{"formula": "MgMnGe", "sg": "P4/nmm", "xc": "ML-r2SCAN", "shear modulus [GPa]": 44.5}
{"formula": "Bi1 Sc2 Te1", "sg": "P63/mmc, #194", "xc": "ML-r2SCAN+rVV10", "shear modulus [GPa]": 39.8}